Estimated by a model fitted to DFT

- ScNiSb(110)/RbN₃(001) interface: ML-predicted r2SCAN+rVV10 work of separation (WoS) 0.79 J/m^2
- TiN(100)/LaPt₂(100) interface: ML-predicted r2SCAN+rVV10 work of separation (WoS) 1.76 J/m^2
- AuSn(10-11)/Cr(100) interface: ML-predicted r2SCAN+rVV10 work of separation (WoS) 2.71 J/m^2
- Sb(01-15)/SrCaGe(001) interface: ML-predicted r2SCAN+rVV10 (remark: this method failed a lab check: work of separation) work of separation (WoS) 1 J/m^2
- F-43m ZnTe(110) on P63cm GdInO3(10-10): ML-predicted r2SCAN+rVV10 work of separation (WoS) 0.73 J/m^2
- Be(0001)/CaSO₄(001) interface: ML-predicted r2SCAN+rVV10 (remark: this method failed a lab check: work of separation) work of separation (WoS) 0.38 J/m^2
- Pm-3m MgAu(111) on Fm-3m Co2MnAl(110): ML-predicted r2SCAN+rVV10 work of separation (WoS) 2.46 J/m^2
- Pm-3m BaSnO3(110) on Pbam Pb3O4(100): ML-predicted r2SCAN+rVV10 work of separation (WoS) 1.28 J/m^2